Estimates, from a fitted model

For each compound: ML-estimated linear thermal expansion coefficient [ppm/K]; ML-estimated enthalpy of formation [eV per atom]; ML-estimated volume per atom V₀ [Å³]; ML-estimated bulk modulus [GPa]
Ca3Si5P4O7 is 8.7 -2.28 15.54 72
Zr2AlC2 is 8.0 -0.89 14.05 170
SrZrF6 (strontium hexafluorozirconate) (Fm-3m, no. 225) is 0.4 -4.08 19.73 36
Rb4TiC2 is 28.8 -0.01 31.7 20
Ga0.97Ho1.03O3 is 8.8 -3.15 11.60 190
Cd0.75Mg0.25O is 13.4 -1.75 12.16 150
Mn3Al2(GeO4)3 is 6.3 -2.44 10.37 170
Cr0.95Fe0.05 (Im-3m, no. 229) is 7.9 0.08 11.96 170
NdMn3V2InO11 is 6.9 -2.49 12.81 120
Al3Ge is 18.6 -0.06 17.67 74
Pb0.75Cd0.25Se is 19.3 -0.52 27.6 52
MgZnGe2As4 is 6.4 -0.27 23.5 66
LaO2 is 13.3 -3.27 14.99 150
DyAs0.6V0.4O4 is 5.0 -2.87 13.01 140
TiPb2S2ClO7F is 15.5 -1.81 15.62 38
Ce0.87Nb0.13 (Cmcm, no. 63) is 8.8 -0.05 31.5 25
HoCdI5 is 23.6 -1.18 40.2 14
Mn5SiRh2 is 13.8 -0.39 13.36 130
Y0.49Pt0.51 is 12.3 -1.09 21.7 110
ErMgSi2 is 13.3 -0.53 19.06 80
Pt0.87Rh0.13 is 9.1 0.01 14.89 270
K2RhC2 is 21.4 0.01 23.6 36
GaDy2 is 12.5 -0.56 25.7 61
CoRu2O4 is 8.0 -1.14 10.71 200